# Values estimated by a neural network for known or invented materials

## interface of AlGaP (Al content 18.75%) with GaAs, pseudomorphic on GaP(001)
ML-HSE06 with spin–orbit coupling results
remark: this method failed a lab check
CBM of GaAs relative to Al₀.₁₈₇₅Ga₀.₈₁₂₅P: 0.02 eV

## interface of InGaAs (In content 87.5%) with In₀.₁₈₇₅Al₀.₈₁₂₅As₀.₉₃₇₅Sb₀.₀₆₂₅, pseudomorphic on Si₀.₇₈₁₂₅Ge₀.₂₁₈₇₅(001)
ML-HSE06 with spin–orbit coupling results
remark: this method failed a lab check
CBM of In₀.₁₈₇₅Al₀.₈₁₂₅As₀.₉₃₇₅Sb₀.₀₆₂₅ relative to In₀.₈₇₅Ga₀.₁₂₅As: 0.59 eV

## ZnO/In0.1875Ga0.8125N on ZnO(0001)
ML-HSE06 with spin–orbit coupling results
remark: this method failed a lab check
CBM of In₀.₁₈₇₅Ga₀.₈₁₂₅N relative to ZnO: -0.19 eV

## interface of Al₀.₄₃₇₅Ga₀.₅₆₂₅As₀.₁₈₇₅N₀.₈₁₂₅ with In₀.₀₆₂₅Al₀.₉₃₇₅As₀.₉₃₇₅Sb₀.₀₆₂₅, pseudomorphic on In₀.₅₆₂₅Al₀.₄₃₇₅P(001)
ML-HSE06 with spin–orbit coupling results
remark: this method failed a lab check
CBM of In₀.₀₆₂₅Al₀.₉₃₇₅As₀.₉₃₇₅Sb₀.₀₆₂₅ relative to Al₀.₄₃₇₅Ga₀.₅₆₂₅As₀.₁₈₇₅N₀.₈₁₂₅: -0.08 eV